Sn$_7$GaSe$_7$S (space group R3m) by ML-r²SCAN+rVV10 (remark: without LO-TO splitting) -> highest Γ-point phonon frequency 233 1/cm
RbSmGaH7 (space group P21/c) by ML-r2SCAN meta-GGA (remark: without LO-TO splitting) -> highest Γ-point phonon frequency 1739 1/cm
NaO (space group I4/mmm) by ML-r²SCANh (remark: without LO-TO splitting) -> highest Γ-point phonon frequency 832 1/cm
La4Zr3O12 (space group P-1) by ML-HSE06 hybrid DFT (remark: without LO-TO splitting) -> highest Γ-point phonon frequency 688 1/cm